Machine-learning estimates, not calculations

| Crystal | Symmetry | Case | Theory | Result |
|---|---|---|---|---|
| red copper oxide | Pn-3m | Nb-on-Cu substitution paired with a S-on-O substitution | ML-predicted hybrid DFT (HSE06) | binding energy E_b (positive means attraction) for Fermi energy at mid-gap 0.03 eV |
| monoclinic gallium sesquioxide | - | Hf-on-Ga substitution paired with a Si-on-Ga substitution | ML-predicted hybrid DFT (HSE06) | binding energy E_b (positive means attraction) for (Hf_Ga-Si_Ga)^+2 formed from Hf_Ga^+1 + Si_Ga^+1 -0.28 eV |